Surrogate-model predictions

1. Pd₇Se₄(010) on PtSn(101̄0): estimated r²SCAN+rVV10 work of separation W_sep 2 J/m²